Machine-learning estimates, not calculations

Substitutional calcium on the hafnium sublattice next to substitutional lithium on the hafnium sublattice in polar orthorhombic HfO2 was studied in estimated HSE06, where its binding energy with the Fermi level at the conduction band's bottom equals -0.79 eV.